Approximate values from a learned model for possibly hypothetical materials (not first-principles results).

| crystal | space group | case | theory | remark | result |
|---|---|---|---|---|---|
| A15 Nb3Bi | - | (310) face | ML-PBEsol | - | surface energy 2.10 J/m2 |
| film of Nb0.7Ti0.3O2.35 on AlGaAs2 | - | - | ML-r²SCAN with hybrid band edges | a learned potential made the glass; this method failed a lab check | electron barrier -0.17 eV |
| Mg4V2O9 | No. 11 | (001) face | ML-r²SCAN+U | - | ionization energy 7.08 eV |
| amorphous B2O3-doped SiO2 (13 mol% B2O3) | - | - | ML-r²SCAN+rVV10 | a learned potential made the glass | formation energy -2.88 eV/atom |
| Sr2Ag4AuGa3 | No. 115 | - | ML-r2SCAN | - | energy of formation -0.32 eV/atom |
| C2H12Sr2O7As2 | No. 2 | - | ML-r²SCAN+rVV10 | - | hole mass 12.3 m_e |
| Hf2TiMn4SnO12 | P-3m1 | - | ML-r²SCAN+rVV10 | - | predicted band gap 1.42 eV |
| amorphous B2O3-doped SiO2 (8.7 mol% B2O3) | - | - | ML-r2SCAN | a learned potential made the glass | static dielectric constant 3.69 |
| GaNbMoO7 | P3m1 | Mg on Nb's site | ML-r²SCAN with HSE06 band edges | further charges may be stable | transition level above valence band (0/-1) 1.76 eV |
| Na2ZrTiB2O8 | No. 4 | - | ML-r2SCAN | - | hole mass 4.6 m_e |
| monolayer InSe on In(101) | - | - | ML-r²SCAN+rVV10 with HSE06 band edges | this method failed a lab check | electron barrier 0.11 eV |
| MgZn3S4 | C2/c | - | ML-r2SCAN | - | static permittivity 8.1 |
| In0.1875Al0.125Ga0.6875As–In0.625Al0.3125Ga0.0625P heterointerface, strained to GaAs (110) | - | - | ML-HSE06 + SOC | this method failed a lab check | hole barrier from the first layer into the second 0.59 eV |
| La9Y2AlO3 | No. 63 | - | ML-r²SCAN, from the Fermi surface | - | mean plasma frequency 2.46 eV |
| GeSn (Sn content 6.25%)–GaAsSb (Sb content 87.5%) heterointerface, strained to InP (110) | - | - | ML-HSE06 + SOC | this method failed a lab check | electron barrier from the first layer into the second 0.68 eV |
| MgNp2Ga2Ge2TeP8 | I222 | C on Ge's site | ML-HSE06 | further charges may be stable | transition level above valence band (0/-1) 1.08 eV |
| double-layer BaBiSe2F | - | - | ML-r²SCAN+rVV10 | this method failed a lab check | work of separation 0.324 J/m² |
| cubic cobalt disilicide (111) on an orthorhombic calcium titanate (010) substrate, lattice match 4 | - | - | ML-r²SCAN+rVV10 with HSE06 band edges | this method failed a lab check | electron barrier 0.33 eV |
| ZrMoTe2S2 | Pmn21 | - | ML-r2SCAN | - | predicted band gap 0.00 eV |
| Mg2HgF6 | No. 136 | - | ML-r2SCAN | without LO-TO splitting | top optical phonon 529 cm-1 |
| Cs6Zn2I5Br5 | No. 1 | - | ML-HSE06 | - | electronic permittivity 2.86 |
| monolayer PdSe2 on Au(111) | - | - | ML-r²SCAN+rVV10 | - | unrelaxed work of separation 0.83 J/m² |
| RhCdC2 | No. 225 | (100) face | ML-r2SCAN | - | surface energy 0.35 J/m2 |
| ScNb3Fe3SiGePt11 | No. 2 | - | ML-HSE06 | - | predicted band gap 0.00 eV |